* monoclinic cadmium metaarsenate (space group C2/m), T = 300 K: ML-r2SCAN+U lattice thermal conductivity without isotope scattering 12.4 W/m·K
* Ti2Pd3 on 6H-SiC(000-1): ML-r2SCAN meta-GGA interfacial energy γ 1.51 J m-2
* non-crystalline Al2O3–PbO (69.5 mol% Al2O3, 30.5 mol% PbO): ML-r2SCAN with HSE06's shift (remark: a learned potential made the glass; this method failed a lab check) estimated Tauc gap 4.19 eV
* monoclinic Sc3GaN4 (space group Cm): ML-r2SCAN meta-GGA electronic part of the relative permittivity (εel) 6.26
* Cu3Au(111)/bismite-structured Bi2O3(−101): ML-r2SCAN+rVV10 with HSE06 band edges n-type Schottky barrier 1.58 eV
* I-42d CuBS2(101) on P31c Si3N4(10-10): ML-r2SCAN+rVV10 with HSE06 band edges valence-band edge of the film above that of the substrate 1.06 eV
* trigonal Y7Pd8PtBi8 (space group P-3): ML-GGA-PBEsol shear modulus G 32.5 GPa
* Ca2MnO3 (space group Pnma): ML-HSE06 hybrid DFT estimated Eg 3.56 eV
* orthorhombic ZnCd3Se4(010) surface (space group Pmn21): ML-r2SCAN+rVV10 surface formation energy 0.44 J m-2
* rhombohedral Y4AgBiS8 (space group R3m): ML-r2SCAN meta-GGA formation energy per atom -1.79 eV per atom
* non-crystalline GeO2–Bi2O3 (87 mol% GeO2, 13 mol% Bi2O3): ML-r2SCAN with HSE06's shift (remark: a learned potential made the glass; this method failed a lab check) estimated Tauc gap 4.48 eV
* monoclinic InGaGeTe2Se2 (space group C2): ML-r2SCAN+rVV10 shear modulus G 14.5 GPa